Machine-learning estimates, not calculations

Within surrogate HSE06, La substituting for Hf and a single Fe atom replacing Hf side by side in monoclinic HfO2 in P21/c (remark: shallow levels aren't counted) is found to have a charge transition level (-2/-3) below the conduction band minimum of 2.01 eV.